Estimated by a model fitted to DFT

| crystal | method | remark | work of separation [J/m²] |
|---|---|---|---|
| ScNi2(100)/ZrGeO4(001) | estimated r2SCAN+rVV10 | this method failed a lab check: work of separation | 2.9 |
| R-3m NiCl2(0001) on C2/m MgV2O6(001) | estimated r2SCAN+rVV10 | - | 0.2 |
| I4/mmm Pt2Si(100) on Fddd RuGa2(111) | estimated r2SCAN+rVV10 | this method failed a lab check: work of separation | 2.9 |
| ZrMo2(110)/Gd2BiO2(001) | estimated r2SCAN+rVV10 | - | 3 |
| FePd(101)/SrHg(110) | estimated r2SCAN+rVV10 | - | 2.2 |
| Pm-3m LaPd3(111) on P63/mmc C(0001) | estimated r2SCAN+rVV10 | - | 0.7 |
| Fd-3m LiGa(111) on P63/mmc Zn(0001) | estimated r2SCAN+rVV10 | - | 1.2 |
| Sr2Nb5O9(001)/InAs(100) | estimated r2SCAN+rVV10 | this method failed a lab check: work of separation | 1.3 |
| Fm-3m NaF(100) on Pbcn CaNb2O6(010) | estimated r2SCAN+rVV10 | - | 0.5 |
| Rb2TeCl6(111)/GaGeTe(0001) | estimated r2SCAN+rVV10 | - | 0.2 |
| TiC(100)/LaCu2(0001) | estimated r2SCAN+rVV10 | - | 2.4 |
| P-4m2 AlInAs2(001) [zincblende (100)] on P-4m2 AlInP2(100) [zincblende (110)] | estimated r2SCAN+rVV10 | - | 0.9 |